However they are worded, all statements below give machine-learned estimates of the named method's results, not calculations or measurements. Some random noise has been added.

For the work of separation (relaxed, with the impurity staying on whichever surface gives the lower energy) for Al(111)/TaB(101) with 7.6 F atoms per square nanometre between film and substrate (remark: this method has passed no lab check, and failed one on pairs that react), the surrogate r2SCAN+rVV10 value is 2.2 J m⁻².
For a system consisting of Pd(001) on PdCoO2(01-12) with 4.4 atoms of N per square nanometre trapped beneath the film (remark: this method has passed no lab check, and failed one on pairs that react), the surrogate r2SCAN+rVV10 relaxed interfacial work of separation is about 1.6 J m⁻².
The entry for Sc(0001) in contact with TiSi-terminated Ti5Si3(0001) across an interface containing 1/3 ML of F (remark: not checked against measurements) records the surrogate r2SCAN interfacial work of separation as 2.20 J m⁻².
If surrogate r2SCAN is used for In(101) in contact with baddeleyite-structured HfO2(-111) across an interface containing N at a dose of 5.3e14 cm^-2 (remark: not checked against measurements), the resulting separation energy per unit area (after relaxation, impurity kept on the side that minimizes the energy) is 0.5 J m⁻².
The surrogate r2SCAN prediction for the relaxed film-substrate work of separation of the Ag(111)/N-terminated Ta2N(11-21) junction incorporating 6.9 atoms of Zr per square nanometre (remark: not checked against measurements) is 2.1 J m⁻².
The surrogate r2SCAN functional places the relaxed separation work for Cu(001) on MoB(112) with an amount of Al equivalent to 0.62 ML trapped beneath the film (remark: not checked against measurements) at about 3.1 J m⁻².
Turning to Sb(0001)/Hf-terminated HfB2(0001) with 10.8 atoms of F per square nanometre between film and substrate (remark: this method has passed no lab check, and failed one on pairs that react), the surrogate r2SCAN+rVV10 work of separation after relaxation amounts to 0.51 J m⁻².
The surrogate r2SCAN+rVV10 data give the work of separation (relaxed, with the impurity staying on whichever surface gives the lower energy) for TiN(001)/MoB(112) with 5.2e14 F atoms per square centimetre between film and substrate (remark: this method has passed no lab check, and failed one on pairs that react) as about 1.1 J m⁻².
In surrogate r2SCAN, the film-substrate work of separation (including relaxation, with the impurity remaining on the surface where it is more stable) associated with Mo(110) on Pd2Si(10-11) with O at 9.4 atoms per nm² trapped beneath the film (remark: not checked against measurements) is 1.4 J m⁻².
Surrogate r2SCAN puts the relaxed work of separation (impurity left on the energetically preferred surface) for Cu(111) on IrO2(101) with 6.1e14 atoms/cm² of O where the two meet (remark: not checked against measurements) at about 2.07 J m⁻².
In the surrogate r2SCAN description of the interface between TiN(001) and CoSi(110) containing N at a coverage of 0.62 ML (remark: not checked against measurements), the film-substrate work of separation (including relaxation, with the impurity remaining on the surface where it is more stable) is about 0.24 J m⁻².
The surrogate r2SCAN+rVV10 result for the work of separation (relaxed separated slabs minus the joined interface, per unit area, with the impurity on its preferred side) of the Rh(001)/β-silicon nitride-structured Si3N4(0001) junction incorporating 13.0 atoms of H per square nanometre (remark: this method failed its lab check) is 1.36 J m⁻².
Going by surrogate r2SCAN, the relaxed adhesion energy (work per area to split the interface, minimized over which surface keeps the impurity) for the Al3Sc(111)/TaSi2(0001) junction incorporating 12.7 atoms of S per square nanometre (remark: not checked against measurements) should be 1.7 J m⁻².
Based on surrogate r2SCAN, the impurity-modified work of separation for the interface between RuAl(110) and ScB2(10-11) containing 8.4e14 F atoms per square centimetre (remark: not checked against measurements) is estimated at 0.09 J m⁻².
[surrogate r2SCAN+rVV10] The work of separation after relaxation for Al3Sc(111) in contact with Ta2C(0001) across an interface containing H at 5.5 atoms per nm² (remark: this method has passed no lab check, and failed one on pairs that react) is 3.27 J m⁻².
The predicted film-substrate work of separation (including relaxation, with the impurity remaining on the surface where it is more stable) for Cu(001) deposited over Mg at 3/4 monolayer coverage on CoSi(110) (remark: not checked against measurements), using surrogate r2SCAN, is 2.44 J m⁻².
With surrogate r2SCAN+rVV10, the work of separation (relaxed separated slabs minus the joined interface, per unit area, with the impurity on its preferred side) for an overlayer of Ru(0001) on β-silicon nitride-structured Si3N4(10-10) with F at 9.1 atoms per nm² at the buried interface (remark: this method failed its lab check) is about 1.56 J m⁻².
